# Predictions of a model fitted to DFT

Compound; Space group; Method; Remark; Result
AlAs₁₋ₓSbₓ (x = 0.9375)/In₀.₅₆₂₅Al₀.₄₃₇₅As₀.₁₈₇₅Sb₀.₈₁₂₅ heterojunction grown on GaSb(001); -; ML-HSE06 with spin–orbit coupling; this method failed a lab check; Ev(AlAs₀.₀₆₂₅Sb₀.₉₃₇₅) - Ev(In₀.₅₆₂₅Al₀.₄₃₇₅As₀.₁₈₇₅Sb₀.₈₁₂₅) -0.3 eV
Cr₆Os₆C₂N; Imm2, no. 44; ML-PBEsol; -; K0 364 GPa